Machine-learning estimates, not calculations

cubic LaTe (100) on cubic GeTe (110) by ML-r2SCAN+rVV10 (remark: this method failed a lab check: work of separation) -> work of separation 1 J/m²
tetragonal Co2B (101) on cubic Na2S (111) by ML-r2SCAN+rVV10 (remark: this method failed a lab check: work of separation) -> work of separation 0.86 J/m²
P-6m2 WN(10-12) on F-43m BP(100) by ML-r2SCAN+rVV10 (remark: this method failed a lab check: work of separation) -> work of separation 3.98 J/m²
tetragonal ZnSnAs2 (101) on cubic CuI (110) by ML-r2SCAN+rVV10 -> work of separation 0.46 J/m²
C49 ZrSi2 (021) on hexagonal NiSb (10-10) by ML-r2SCAN+rVV10 -> work of separation 1.68 J/m²
tetragonal CuAu (110) on bcc Li (111) by ML-r2SCAN+rVV10 -> work of separation 2.39 J/m²
tetragonal V8N (100) on skutterudite IrAs3 (110) by ML-r2SCAN+rVV10 (remark: this method failed a lab check: work of separation) -> work of separation 3.77 J/m²
Na(110) on ZrO2(001) (baddeleyite structure) by ML-r2SCAN+rVV10 (remark: this method failed a lab check: a work of adhesion's change between two substrates) -> work of separation 0.78 J/m²
Ir (111)/BeAl2O4 (100) stack by ML-r2SCAN+rVV10 (remark: this method failed a lab check: a work of adhesion's change between two substrates) -> work of separation 1.54 J/m²
tetragonal Sn (110) on β-TeO3 (11-20) by ML-r2SCAN+rVV10 (remark: this method failed a lab check: work of separation) -> work of separation 2.75 J/m²
tetragonal TiH2 (112) on tetragonal TaAs (001) by ML-r2SCAN+rVV10 -> work of separation 3.13 J/m²
La (001)/β-silicon nitride-type Si3N4 (10−10) stack by ML-r2SCAN+rVV10 (remark: this method failed its lab check) -> work of separation 2.24 J/m²